triclinic K3TlInGe2BSe7 [#2]
functional: ML-r2SCAN meta-GGA
shear modulus of elasticity: 8.3 GPa

LaPdAuIn [R3m]
functional: ML-r2SCAN meta-GGA
K_0: 82 GPa

monoclinic LiHgTiVO6 [#7]
functional: ML-HSE06 hybrid DFT
estimated band gap: 3.41 eV

amorphous SiO2/HfO2 with an oxide layer of 50% Ga and 50% Gd, at 10.9×10¹⁴ cations/cm²
functional: ML-r2SCAN meta-GGA
remark: a learned potential made the glass; this method failed a lab check; the HfO2 is largely crystalline
ΔV_th: -0.207 V

TiAl/SiGe(001) interface
functional: ML-r2SCAN meta-GGA
interface energy E_int: 0.41 J/m^2

NaSr2InI6 [R3]
functional: ML-HSE06 hybrid DFT
estimated band gap: 3.84 eV

GaS monolayer contacted by TiC(100)
functional: ML-r2SCAN+rVV10 with HSE06 band edges
remark: this method failed a lab check
n-type Schottky barrier height: 0.73 eV

La4PrCdAs2Pd8 [P-4m2]
functional: ML-r2SCAN meta-GGA
shear modulus of elasticity: 25.7 GPa